All results below come from a machine-learned surrogate that estimates what the named method would give; none is a calculation or measurement. Some random noise has been added.

For a single Hf interstitial attached to the AsV complex in silicon, the surrogate HSE06 sequential binding energy (energy with which the preformed neutral cluster holds one further neutral interstitial) is about 3.66 eV.
Turning to the Mn interstitial added to the N4V cluster in germanium, the surrogate HSE06 trap binding energy (last interstitial only, all species neutral, positive if trapped) amounts to 1.4 eV.
Checked the surrogate HSE06 neutral-interstitial binding energy for germanium containing an extra Hf atom between lattice sites attached to a vacancy whose nearest neighbours include one S and got 3.68 eV.
[surrogate HSE06] The binding energy (energy released when two neutral defects form a neutral pair) for an interstitial N atom as a nearest neighbour of the Pd_Si substitutional defect in SiGe (F-43m) is 1.0 eV.
Q: What is the surrogate HSE06 binding energy (drop in energy from two distant neutral defects to one neutral pair) for a pair of adjacent defects in SiGe, ordered as zinc blende (the real alloy is random) comprising interstitial Pt and a single Li atom replacing Ge? A: 4.20 eV.
The pairing energy (isolated neutral defects minus neutral pair, positive if bound) for the Ba_Si substitutional defect and the Cr-on-Si substitution on neighbouring sites in SiGe, ordered as zinc blende (the real alloy is random), according to surrogate HSE06, is 0.9 eV.
The binding energy (separated minus paired, all defects neutral) for the first-neighbour pair formed by B at a site normally held by Si and B substituting for Ge in SiGe (F-43m), according to surrogate HSE06, is -0.4 eV.
Surrogate HSE06 predicts the pair stabilization energy (energy saved by combining two neutral defects into a neutral complex) for Na at an interstitial site with substitutional Na on the Si site as its nearest neighbour in Si (Fd-3m) to be 1.89 eV.
As for a substitutional Ba atom as a nearest neighbour of substitutional Zr in germanium, the neutral-pair binding energy with surrogate HSE06 comes out at 2.2 eV.
Surrogate HSE06 | substitutional Ru immediately neighbouring the Sb-on-Si substitution in silicon | defect binding energy (pair and separate parts all uncharged, positive means bound) | 1.5 eV
Density functional theory with surrogate HSE06 puts the pair binding energy (neutral charge states, negative if unbound) for a pair of adjacent defects in SiGe, ordered as zinc blende (the real alloy is random) comprising the Fe_Ge substitutional defect and Se at a site normally held by Ge at 1.7 eV.
